Estimates, from a fitted model

Columns: ML-estimated elastic constant C13 [GPa]; ML-estimated formation enthalpy [eV/atom]
CaIF = 14 -3.03
YbCo2Au4 = 100 -0.26
HoTm2H3S6 = 37 -1.56
P2Si15 = 55 -0.09
Mo0.03Ti0.97 = 73 -0.02
Ga0.61Y0.39Sb = 39 -0.59
CaNi(CO3)2 = 71 -1.99
Ni12Mo = 160 -0.02